Estimated by a model fitted to DFT

{"compound": "NiAs-type RhTe(10-11) deposited on orthorhombic NiSi(001)", "method": "ML-estimated r²SCAN+rVV10", "work of separation [J/m²]": 2.73}